Estimated by a model fitted to DFT

aluminum nitride (AlN), iodine–vacancy pair moving on the nitrogen sublattice, q = +1
functional: ML-estimated DFT (r2SCAN)
migration barrier: 4.99 eV

Cu2O (Pn-3m), Si migration by the interstitial mechanism, cuprite, charge 0
functional: surrogate DFT (r2SCAN)
migration barrier: 0.67 eV

CdTe (F-43m), Sn migration by the vacancy mechanism, zinc-blende, on Cd's site, paired with a vacancy of Cd, charge 0
functional: estimated hybrid DFT (HSE06)
migration barrier: 1.49 eV

Y3Al5O12 (Ia-3d), Ta migration by the interstitial mechanism, garnet, charge +3
functional: ML-hybrid DFT (HSE06)
migration barrier: 1.48 eV

zinc telluride (ZnTe), silicon–vacancy pair moving on the zinc sublattice, q = 0
functional: ML-estimated hybrid DFT (HSE06)
migration barrier: 1.92 eV

zinc blende boron arsenide, calcium–vacancy pair moving on the boron sublattice, q = +2
functional: ML-predicted hybrid DFT (HSE06)
migration barrier: 3.71 eV

germanium (Ge), manganese interstitial migration, q = +1
functional: ML-predicted hybrid DFT (HSE06)
migration barrier: 0.37 eV

NiSi2 (Fm-3m), B migration by the vacancy mechanism, fluorite-type, on Ni's site, paired with a vacancy of Ni
functional: ML-estimated DFT (r2SCAN)
migration barrier: 2.89 eV